Machine-learning estimates for real and hypothetical materials (not calculations).

IrPd7Al4 (space group P-1)
functional: ML-DFT-r2SCAN
plasma frequency: 4.06 eV

Zr2Sr3BaO8 (111) surface (space group C2/m)
functional: ML-DFT-r2SCAN
ionization energy: 4.24 eV

Cu4Ti4Hf3 (space group R3m)
functional: ML-DFT-r2SCAN
plasma frequency: 1.98 eV

Cu3Mg2Ge (space group R-3m), vacancy-mediated Mg self-diffusion, path: the easiest
functional: ML-r2SCAN on a learned potential's paths
migration barrier: 0.84 eV